ML estimates for materials that may not exist (not calculations)

When beta-lutetium disilicate (300 K) is calculated with ML-r²SCAN, the isotopically pure lattice thermal conductivity is 9.3 W/(m K).

We ran ML-r²SCAN on tetragonal Mg₂S₄SeZn₃ (space group I4̄m2, No. 119) and found that its mean lattice thermal conductivity with one isotope of each element at 300 K by the Boltzmann equation in r2SCAN is 13.8 W/(m K).

We ran ML-r²SCAN on monoclinic PtS₁₁Sc₆ (space group P2₁, No. 4) and found that its mean lattice thermal conductivity with one isotope of each element at 300 K by the Boltzmann equation in r2SCAN is 2.71 W/(m K).

We ran ML-r²SCAN on hexagonal ErF₁₃K₂Pt₂ (space group P6₃cm, No. 185) (300 K) and found that its isotopically pure lattice thermal conductivity is 0.77 W/(m K).

When monoclinic O₄PrY (space group Cm, No. 8) (temperature: 300) is calculated with ML-r²SCAN, the mean lattice thermal conductivity with one isotope of each element at 300 K by the Boltzmann equation in r2SCAN is 10.7 W/(m K).

We ran ML-r²SCAN on orthorhombic Hf₃Mn₈PbS₁₆ (space group Pmc2₁, No. 26) (300 K) and found that its isotopically pure lattice thermal conductivity is 0.90 W/(m K).

When monoclinic AlB₂InO₆ (space group C2, No. 5) (300 K) is calculated with ML-r²SCAN, the isotopically pure lattice thermal conductivity is 9.7 W/(m K).

When tetragonal As₂CaO₁₁P₂ (space group I4/m, No. 87) (300 K) is calculated with ML-r²SCAN, the isotopically pure lattice thermal conductivity is 5.5 W/(m K).